Output of a DFT surrogate for real and hypothetical materials.

When Cu11SiY (space group No. 12) is calculated with ML-DFT-r2SCAN, the DOS(E_F) is 0.331 per eV per atom. We ran ML-DFT-r2SCAN on CaIn5Mn (space group No. 123) and found that its density of states at the Fermi energy is 0.407 per eV per atom. When Ag3Ga6La3NiSi2 (space group No. 174) is calculated with ML-DFT-r2SCAN, the ρλ product along the best axis is 17.1 ×10⁻¹⁶ Ω m². When B20Fe6Ga3Mg4Zn2 (space group No. 44) is calculated with ML-DFT-r2SCAN, the C12 is 75 GPa. When V2Ga4Si4Bi3O22 (space group P2/m) is calculated with ML-r²SCAN+U, the electron density-of-states effective mass is 6.0 m0. When K2NaP2Y (space group No. 190) (T = 300 K) is calculated with ML-r²SCAN+rVV10, the median mean free path Λ of thermal energy carriers is 20.7 nm. We ran ML-DFT-r2SCAN on Au3Ge2Sc2Ti4 (space group No. 65) and found that its −ε_1/ε_2 at 633 nm is 0.06. We ran ML-DFT-r2SCAN on Ag2BaV (space group No. 166) and found that its absorptive part of the interband relative permittivity at 5 eV is 3.77. When LiAuF4 (space group I4/mcm) is calculated with ML-DFT-r2SCAN, the electron density-of-states effective mass is 5.9 m0. We ran ML-DFT-r2SCAN on Au5ZnSi (space group P4/mmm) and found that its imaginary part of the dielectric function at 633 nm is 10.9. When Co4Ni5 (space group No. 139) is calculated with ML-DFT-r2SCAN, the C44 is 146.4 GPa. When amorphous 45.8Ta2O5–27.5MgO–19.8WO3–6.9Y2O3 (mol%) is calculated with ML-r²SCAN+rVV10 (remark: a learned potential made the glass), the mean bond length is 2.001 Å.